Estimates, from a fitted model

For each compound: ML-estimated band gap [eV]; ML-estimated thermal conductivity λ [W/(m K)]; ML-estimated dielectric constant ε_∞
Cs2TmNO5 is 4.1 0.97 2.8
Ca2SbInO6 is 4.0 3.83 3.7
GdYbO3 is 4.3 3.67 4.0
Tm0.75VFe0.25O4 is 2.3 3.29 4.3
Y(AgTe)3 is 0.63 0.472 11
Yb2In2Br2O5 is 3.2 3.35 4.0
NaBr0.75Cl0.25 is 7.1 2.21 2.6
N19Y18 is 1.9 17.0 9
LiMnC3N3 is 3.0 3.95 3.5
N7F5 is 5.3 1.66 2.2
Sr2P2Se2.25S0.75O2 is 2.2 1.11 5.5
InSi0.966Sb0.034 is 0.8 7.6 18
FePSe is 0.29 12.6 21
MgPSe2.85S0.15 is 2.7 2.48 6.2
Ba3SrHfSnS8 is 2.3 0.69 5.2
Bi0.98La0.02O8V2Yb is 2.7 2.12 4.5